Machine-learning estimates, not calculations

β-SiC, N_C substitutional defect immediately neighbouring the S-on-Si substitution / ML-estimated HSE06 / association energy for N_C(+1) + S_Si(+1) → N_C–S_Si(+2): -0.26 eV
wurtzite AlN (space group P63mc), Ga_Al-C_i pair / ML-predicted HSE06 / E_B (neutral): 0.1 eV
bixbyite In2O3, substitutional Ag on the In sublattice next to Sr at an In site / estimated HSE06 / charge-conserving binding energy for Ag_In(0) + Sr_In(0) → Ag_In–Sr_In(0): 0.85 eV
diamond cubic Si (space group Fd-3m), interstitial Co next to interstitial Mn / ML-predicted HSE06 / stabilization energy of the pair in Co_i(+1) + Mn_i(0) → Co_i–Mn_i(+1): 0.47 eV